Estimated by a model fitted to DFT

Formula	Symmetry	System	Functional	Migration barrier [eV]
GaN	P63mc	interstitial Mo (Mo_{i}) diffusion, wurtzite, q=+4	ML-estimated hybrid DFT (HSE06)	1.83